Approximate values from a learned model for known or invented materials.

- tetragonal Sr-Ca-Y-Fe compound SrCa₂YFe [No. 123]: ML-r2SCAN meta-GGA plasma frequency 2.34 eV
- orthorhombic Pd₄TeP [No. 62]: ML-r2SCAN meta-GGA plasma frequency 3.35 eV
- triclinic Mg₃Ti₂NbSi₆Rh₄ [No. 1]: ML-r2SCAN meta-GGA plasma frequency 2.07 eV
- monoclinic Y₂Nb₄Al₃C₃ (yttrium niobium aluminum carbide) [No. 15]: ML-r2SCAN meta-GGA plasma frequency 2.27 eV
- trigonal Ba-Co-Ti-Pd compound Ba₃Co₂TiPd₉ [No. 164]: ML-r2SCAN+U plasma frequency 1.99 eV
- hexagonal La-Bi compound La₅Bi₃ [No. 193]: ML-r2SCAN+rVV10 plasma frequency 2.22 eV
- orthorhombic Ba-Ag-Sn compound Ba₂AgSn₃ [No. 69]: ML-r2SCAN meta-GGA plasma frequency 1.25 eV
- tetragonal Rh-Ni-Pt-Al compound Rh₂NiPt₃Al₄ [No. 115]: ML-r2SCAN meta-GGA plasma frequency 4.55 eV